Estimated by a model fitted to DFT

crystal & space group & system & method & remark & result \\
\hline
theta-Al2O3 & C2/m & P on O's site next to interstitial Fe & ML-HSE06 & shallow levels aren't counted & E_C − ε(+4/+3) 6.17 eV \\
cubic diamond (C) & - & Bi on C's site next to S on C's site & surrogate HSE06 & shallow levels aren't counted & +3/+1 thermodynamic level below the CBM 4.85 eV \\